Surrogate-model predictions for known or invented materials (not calculations)

- rhombohedral Gd1 Na1 Te2 in R-3m, Gd on the Na site (Gd(Na)), defect formation energy minimized over growth conditions: ML-r²SCAN with HSE06 band edges (remark: further charges may be stable) formation energy ΔE_f with the Fermi level at the center of the bandgap -1.12 eV
- hexagonal ordered W0.25Mo0.75S2 in P-6m2, for T = 300 K: ML-r²SCAN+rVV10 lattice thermal conductivity κ_l in the absence of isotopic disorder 108 W/(m K)